* C2/m CuAl(001) on Pnma CaTiO3(001): ML-r²SCAN+rVV10 shortest film–substrate distance 1.79 Å
* Pm-3m YPd3(100) on Im-3m Fe(100), fit 4: ML-r²SCAN+rVV10 shortest film–substrate distance 2.45 Å
* P63/mmc Ta4AlC3(0001) on R-3m PtCoO2(0001): ML-r²SCAN+rVV10 shortest film–substrate distance 2.48 Å
* P3121 Se(10-10) on Fm-3m BaO(100): ML-r²SCAN+rVV10 shortest film–substrate distance 1.85 Å
* Fm-3m Rh2P(111) on Fm-3m Mg2Ge(111): ML-r²SCAN+rVV10 shortest film–substrate distance 2.49 Å
* Im-3m Na(111) on I-42m Ag2BaGeS4(001): ML-r²SCAN+rVV10 shortest film–substrate distance 2.70 Å
* Ni3Sn4 (001)/NdSe (100) interface: ML-r²SCAN+rVV10 shortest film–substrate distance 2.53 Å
* CaO (100)/Si3Ge (112) [diamond structure (110)] interface: ML-r²SCAN+rVV10 shortest film–substrate distance 1.74 Å